Properties predicted by machine learning for real and hypothetical materials.

With ML-r²SCAN, we obtain for TbS2 (#14) (remark: without LO-TO splitting) a maximum zone-center phonon frequency (no LO-TO splitting) of 395 cm-1.

With an ML model of a dielectric-dependent hybrid + SOC, we obtain for the β-Al0.75In0.25GaO3/β-(Al0.375Ga0.625)2O3 heterojunction, coherently strained to (010)-oriented β-Al1.25Ga0.75O3 (remark: this method failed a lab check) a CBO (β-Al0.75Ga1.25O3 relative to β-Al0.75In0.25GaO3) of 0.35 eV.

With ML-r²SCAN, we obtain for the Pt host with Tl solute at T = 500 K a free energy change per solute atom on segregation from the bulk to grain boundaries of -0.47 eV.

With ML-r²SCAN, we obtain for YThTa3Cr3Ni4 (#191) a bulk modulus B0 of 145 GPa.

With ML-r2SCAN+U, we obtain for Ba2CrO3F (#129) (remark: without LO-TO splitting) a maximum zone-center phonon frequency (no LO-TO splitting) of 590 cm-1.

Calculations on O vacancy in NdOI (P4/nmm) with ML-HSE06 (remark: further charges may be stable; 4f levels left out) yield a (+/0) charge transition level above the VBM of 2.95 eV.

Calculations on Fm-3m KCl(110) on I-42d CuGaSe2(101) with ML-r2SCAN+rVV10 with HSE06 band edges yield a VBO (KCl relative to CuGaSe2) of -3.09 eV.

Calculations on ErFe2Co2B (#35) with ML-r²SCAN (remark: 4f levels left out) yield an estimated energy band gap of 0.00 eV.

With ML-r²SCAN, we obtain for a (001)-oriented surface of TbScSi2 (#59) a vacuum work function of 2.47 eV.

With ML-r2SCAN+rVV10, we obtain for CeAg3Cl7 (#8) an average electron effective mass of 46 m_e.

Calculations on Zr5Po3Te2H5I5 (#1) with ML-HSE06 yield an estimated energy band gap of 1.11 eV.

Calculations on the neutral S vacancy in Sc2Te2S (#12) (sulfur-rich environment) with ML-r²SCAN yield a ΔEf of 4.41 eV.

With ML-r2SCAN+rVV10 with HSE06 band edges, we obtain for F substituting for Se in Si3GeSe4 (#6) (remark: further charges may be stable) a (+/0) charge transition level above the VBM of 0.64 eV.

With ML-r2SCAN+rVV10, we obtain for MgSn2Te3 (P4/mmm) an E_form of -0.47 eV/atom.

With ML-r2SCAN+rVV10 with HSE06 band edges, we obtain for WC(10-10)/KHgF3(100) (remark: this method failed a lab check) a barrier height ΦBn of 0.57 eV.

With ML-r2SCAN+rVV10, we obtain for Li(110) deposited on Mo-terminated SrMoO3(001) (remark: this method failed a lab check) an interfacial cleavage energy of 2.14 J m⁻².

Calculations on a GdB6 contact on AlGaSb2(001) with ML-r²SCAN yield an interfacial energy of 0.78 J m⁻².

Calculations on BaRaSc2H4S7 (#164) with ML-HSE06 (remark: without LO-TO splitting) yield a maximum zone-center phonon frequency (no LO-TO splitting) of 2537 cm-1.

Calculations on the Al0.6875Ga0.3125As0.1875Sb0.8125/AlSb heterojunction, coherently strained to (001)-oriented AlSb with ML-HSE06 + SOC (remark: this method failed a lab check) yield a VBO (Al0.6875Ga0.3125As0.1875Sb0.8125 relative to AlSb) of 0.14 eV.

Calculations on Ta5Nb4V (#123) with ML-r²SCAN yield an E_form of 0.01 eV/atom.

With ML-PBEsol, we obtain for a (001)-oriented surface of Sr2La2CdGe4Pd (#1) a vacuum work function of 2.48 eV.

Calculations on melt-quenched amorphous Ge0.45Te0.18Se0.37 with ML-r2SCAN with HSE06's shift (remark: a learned potential made the glass; this method failed a lab check) yield an estimated Tauc gap of 0.73 eV.

With ML-r2SCAN+rVV10, we obtain for a (001)-oriented surface of BaO2 (#139) a specific surface energy of 0.44 J m⁻².

Calculations on an AuZn contact on F-terminated diamond(001) with ML-r2SCAN with HSE06 band edges (remark: this method failed a lab check) yield a barrier height ΦBn of 1.37 eV.